A fitted model's guesses for possibly hypothetical materials (not simulated directly)

Calculations on a $\mathrm{Cd_{V}}$ center in CdV$_{2}$O$_{6}$ (space group C2/m) (at the allowed chemical potentials that minimize its formation energy) with ML-r²SCAN with HSE06 band edges (remark: further charges may be stable) yield a formation energy for E$_{F}$ in the middle of the band gap of 5.12 eV. Calculations on a $\mathrm{Sn_{Bi}}$ center in Bi$_{2}$Te$_{3}$ (space group R-3m) (at the allowed chemical potentials that minimize its formation energy) with ML-r²SCAN+rVV10 with HSE06 band edges (remark: further charges may be stable) yield a formation energy for E$_{F}$ in the middle of the band gap of 0.08 eV. Calculations on O on Sn's site in Sn5O8 (space group P42/m) with an ML model of the study of a defect (r²SCAN, against HSE06's band edges, with one trapped carrier's self-interaction removed) (remark: further charges may be stable) yield a defect formation energy at mid-gap under the most favorable growth conditions of 4.36 eV. With ML-r²SCAN with HSE06 band edges, we obtain for a $\mathrm{Al_{Zn}}$ center in Y$_{2}$ZnS$_{4}$ (space group Pnma) (at the allowed chemical potentials that minimize its formation energy) (remark: further charges may be stable) a formation energy for E$_{F}$ in the middle of the band gap of -0.73 eV.